Estimates, from a fitted model

# ML-estimated enthalpy of formation [eV/at.]; ML-estimated volume per atom [Å³ per atom]; ML-estimated fusion temperature [kelvins]
Ca3Mg18Sb14: -0.62 27.4 1359
lithium thallium selenide Li₂TlSe₂ (#139): -0.91 22.5 913
PtIn intermetallic: -0.55 19.33 1519
SrMgNiF6: -3.42 13.11 1431
sodium fluoride Na₃F₈: -1.56 13.04 419
RbIF4: -2.00 19.61 541
strontium cerium yttrium oxide SrCe₀.₉Y₀.₁O₂.₉₇₅: -3.53 15.60 2163
Mg₂In₁₁ intermetallic: -0.07 25.3 486
CuSeO4: -0.82 12.29 854
Ca₂Dy₂MnSe₃O₄: -2.69 17.75 1650
bismuth stannate (Bi₂Sn₂O₇): -1.66 13.36 1574
AlOF (P3m1): -3.71 9.53 1796
ruthenium carbide RuC₂: 0.26 9.11 2015
Zn4Co: -0.11 14.16 967
Ta4Al6Ge3O25: -2.97 10.66 1848
rubidium sodium lutetium chloride Rb₂NaLuCl₆: -2.44 29.1 1065
RbClO₂F₂ (#29): -1.10 18.27 365
tungsten niobium oxide W₀.₁Nb₀.₉₂O₂: -2.71 11.84 1957
HBrO3: -0.25 12.95 366
LaFe₅ intermetallic: 0.00 15.59 1457
PC: 0.12 11.51 1366
cesium zirconium fluoride CsZrF₅: -3.80 17.58 807
BaAlBr₃Cl₂: -2.12 32.2 672
O₅Ge: -0.70 14.94 470